# Neural-network predictions (not calculations)

ML-r²SCAN+rVV10 run on (01-12)-oriented NaBi2Se4 surface [R-3m, No. 166] finished: E_vac − EF = 5.14 eV